Estimates, from a fitted model

Columns: ML-estimated high-frequency dielectric constant; ML-estimated band gap [electronvolts]; ML-estimated point of fusion [K]; ML-estimated Debye θ [K]
Ag2Ge(NH2)6 [R-3] = 2.94 3.32 517 293
BCoO3 = 5.1 2.34 1563 741
Fe2S3 (diiron trisulfide) = 12.2 0.82 1193 376
Se0.2O0.8 = 2.93 4.05 238 194
pyrochlore Pt2Dy2O7 = 6.0 2.01 2050 408
SnP2O6 (stannous metaphosphate) = 3.05 5.13 855 343
CaK3F5 = 1.89 10.43 1208 345
Sr2PN3 = 4.55 3.39 1845 424
MoAlF9 = 2.09 4.80 443 301
AlLi2S3 = 3.92 4.18 1263 382
Mg0.71Te0.29S = 5.7 2.50 1154 327
SrLu2O4 = 3.88 5.36 2478 388
Ba2Mg2In12O22 = 3.91 3.36 1902 383
BeGeCl6 = 2.87 4.70 349 185
Pb0.7Ge0.3S = 11.3 1.33 998 192
Al0.64In0.0975Tl0.0325Ga0.23N [P6_3mc] = 4.65 3.95 2086 686
BaFe1.79S2.7Se0.3 = 7.1 0.25 1413 249
Hf0.57In0.43O1.9 = 4.21 4.58 2290 456
Sr2Mg2Co12Se22 = 13.6 0.47 1199 276
CsZnF3 (cesium trifluorozincate) = 2.22 7.74 991 272
Hg0.96Mo0.04S = 7.7 1.73 884 138
YbTbO3 = 3.89 4.21 2629 401
MnBr (manganese(I) bromide) [F-43m] = 4.33 3.38 992 170
NiGd2O4 = 4.75 3.54 2153 378
LaSe2Cl6 = 3.55 3.18 583 154
CaNaSb [P-62m] = 8.2 1.31 1364 270
Ga2Si3S9 = 4.73 3.46 1066 266
Ca4GeAs4 = 9.2 1.09 1598 304
Hf2O7Tm2 = 4.04 5.01 2620 455
ZrNF (zirconium nitride fluoride) = 5.2 3.14 2105 513
Sm2S2.75Se0.25 = 7.0 2.56 1912 283
Ca3As2 = 7.3 1.56 1797 296